Si(001) covered by ScB2, with Ga segregation; ML-r2SCAN with HSE06 band edges (remark: this method failed a lab check); electron barrier: 0.39 eV
La2Rh3Cu [R-3m]; ML-r2SCAN; formation energy: -0.63 eV/atom
Fm-3m NdSb(100) on R3c LiTaO3(11-20); ML-r2SCAN+rVV10 with HSE06 band edges (remark: this method failed a lab check; 4f levels left out); electron barrier: 0.73 eV
a-Ga0.11Y0.05Te0.48S0.36; ML-r2SCAN+rVV10 (remark: a learned potential made the glass); Young's modulus: 23.8 GPa
Ir3V–a-SiO2 interface; ML-r2SCAN (remark: a learned potential made the glass; this method failed a lab check); effective work function: 4.67 eV
rhombohedral LaAlO3(10-14)/cubic GaSb(110); ML-r2SCAN+rVV10 with HSE06 band edges; valence offset (film less substrate): -3.92 eV
a-Ga0.41Ge0.15Se0.21S0.23; ML-r2SCAN with HSE06's shift (remark: a learned potential made the glass; this method failed a lab check); predicted Tauc gap: 1.22 eV
AlGaAs (Al fraction 0.5625)/AlAsP (P fraction 0.375) heterojunction, (001) orientation, at the in-plane lattice constant of GaAs; ML-HSE06 + spin-orbit coupling (remark: this method failed a lab check); electron barrier from the first layer into the second: -0.42 eV
rhombohedral Sb(0001)/cubic BeS(110) interface; ML-r2SCAN+rVV10 with HSE06 band edges (remark: this method failed a lab check); electron barrier: 1.32 eV
amorphous Zr84Hf16 oxide; ML-r2SCAN with HSE06's shift (remark: a learned potential made the glass; this method failed a lab check); predicted Tauc gap: 5.08 eV
La0.5Bi0.5AlO3/AgNbO3 heterojunction, (001) orientation, at the in-plane lattice constant of KTaO3; an ML model of a dielectric-dependent hybrid + spin-orbit coupling (remark: this method failed a lab check); hole barrier from the first layer into the second: -0.60 eV
(11-20) LaTa3O9 surface [P6_3/m], from the bulk band edges; ML-HSE06; ionization energy: 8.49 eV